Nb0.56La0.26Si0.18O2.15 glass by ML-r2SCAN+rVV10 (remark: a learned potential made the glass) → density 4.7 g/cm3
glassy Al0.47Ta0.35B0.18 by ML-DFT (r2SCAN) (remark: a learned potential made the glass) → density 8.7 g/cm3
W0.38Sb0.05Te0.43S0.14 glass by ML-r2SCAN+rVV10 (remark: a learned potential made the glass) → density 8.7 g/cm3
Zn0.37In0.25Ge0.23Ga0.15O1.43 glass by ML-r2SCAN+rVV10 (remark: a learned potential made the glass) → density 5.6 g/cm3
Y0.35Te0.1Se0.55 glass by ML-r2SCAN+rVV10 (remark: a learned potential made the glass) → density 5.2 g/cm3
Sb0.32Te0.59Se0.09 glass by ML-r2SCAN+rVV10 (remark: a learned potential made the glass) → density 5.8 g/cm3
amorphous Si40Ge22Se38 by ML-r2SCAN+rVV10 (remark: a learned potential made the glass) → density 3.8 g/cm3
Si0.71Zn0.22La0.07O1.745 glass by ML-r2SCAN+rVV10 (remark: a learned potential made the glass) → density 3.1 g/cm3
amorphous S79Al11Si10 oxide by ML-r2SCAN+rVV10 (remark: a learned potential made the glass) → density 2.7 g/cm3
glassy Fe0.74Hf0.23Ga0.03 by ML-DFT (r2SCAN) (remark: a learned potential made the glass) → density 10.0 g/cm3
amorphous Ni64Ti12Zr17Co7 by ML-DFT (r2SCAN) (remark: a learned potential made the glass) → density 8.0 g/cm3
glassy Fe0.83Hf0.11C0.06 by ML-DFT (r2SCAN) (remark: a learned potential made the glass) → density 8.8 g/cm3
Co0.1Si0.49B0.41 glass by ML-DFT (r2SCAN) (remark: a learned potential made the glass) → density 4.4 g/cm3
amorphous Ni68Ta23Si9 by ML-DFT (r2SCAN) (remark: a learned potential made the glass) → density 11.4 g/cm3
Y0.59Ta0.41O1.91 glass by ML-r2SCAN+rVV10 (remark: a learned potential made the glass) → density 6.7 g/cm3
Al0.61Si0.2Ti0.13Hf0.06O1.695 glass by ML-r2SCAN+rVV10 (remark: a learned potential made the glass) → density 3.5 g/cm3
Si0.65Y0.3B0.05O1.825 glass by ML-r2SCAN+rVV10 (remark: a learned potential made the glass) → density 3.2 g/cm3
Ge0.41As0.17Se0.42 glass by ML-r2SCAN+rVV10 (remark: a learned potential made the glass) → density 4.7 g/cm3
amorphous Zn60Ag26Ta14 oxide by ML-r2SCAN+rVV10 (remark: a learned potential made the glass) → density 6.9 g/cm3
amorphous Ba83Mo9Sn8 oxide by ML-r2SCAN+rVV10 (remark: a learned potential made the glass) → density 5.6 g/cm3
amorphous Si46K28Al23Sr3 oxide by ML-r2SCAN+rVV10 (remark: a learned potential made the glass) → density 2.4 g/cm3
Al0.76Zn0.14Si0.1O1.48 glass by ML-r2SCAN+rVV10 (remark: a learned potential made the glass) → density 3.3 g/cm3
Hf0.55Pb0.27Si0.18O1.73 glass by ML-r2SCAN+rVV10 (remark: a learned potential made the glass) → density 7.9 g/cm3
Ag0.05Ge0.08Sb0.11Te0.76 glass by ML-r2SCAN+rVV10 (remark: a learned potential made the glass) → density 5.9 g/cm3